Rough figures, taken from calculations and perturbed at random

{"compound": "monoclinic ZrO2", "system": "Cl on O's site next to Ta on Zr's site", "method": "approximate HSE06", "fixed-charge binding energy (q = +1) [eV]": 0.26}
{"compound": "monoclinic HfO2", "space_group": "P21/c", "system": "S on the O site next to a Sn_Hf substitution", "method": "approximate HSE06", "remark": "a level of S_O–Sn_Hf may be missing", "binding energy (attraction positive) for S_O(0) + Sn_Hf(-2) → S_O–Sn_Hf(-2) [eV]": 0.81}
{"compound": "diamond cubic Si", "space_group": "Fd-3m", "system": "Sn on the Si site beside N replacing a Si atom", "method": "approximate HSE06", "complex binding energy, N_Si(-1) + Sn_Si(0) → N_Si–Sn_Si(-1) [eV]": 0.12}
{"compound": "4H-SiC", "space_group": "P63mc, No. 186", "system": "vanadium substitutional on silicon next to a fluorine substitutional on carbon", "method": "approximate DFT-HSE06", "remark": "F_C–vanadium_Si(+4) may not be converged", "binding energy of the complex ((F(C)-vanadium(Si))⁴⁺ from F(C)³⁺ + vanadium(Si)⁺, energy cost of separating the pair) [eV]": -0.3}
{"compound": "wurtzite GaN", "system": "Sn at a site normally held by Ga as a nearest neighbour of O at a site normally held by N", "method": "approximate HSE06", "charge-neutral pair binding energy [eV]": 0.66}
{"compound": "α-quartz SiO2", "system": "nearest-neighbour configuration of a vacancy on the Si sublattice and the C_Si substitutional defect", "method": "approximate HSE06", "remark": "C_Si–v_Si(-2) has rearranged away from the named sites; the host may rearrange around C_Si–v_Si(-2); C_Si–v_Si(-2) may not be converged; C_Si–v_Si can rearrange into a lower defect; the host may rearrange around v_Si(-2)", "binding energy (positive if they attract) (C_Si(0) + v_Si(-2) → C_Si–v_Si(-2)) [eV]": 1.15}
{"compound": "alpha-Al2O3", "space_group": "R-3c", "system": "germanium at an aluminum site paired with a hydrogen interstitial", "method": "approximate HSE06", "complex binding energy, Ge_Al(0) + H_i(-1) → Ge_Al–H_i(-1) [eV]": 1.76}
{"compound": "wurtzite AlN", "system": "nearest-neighbor pair of a Ti_Al substitution and Hf at an Al site", "method": "approximate HSE06", "association energy for Hf_Al(+1) + Ti_Al(+1) → Hf_Al–Ti_Al(+2) [eV]": -0.7}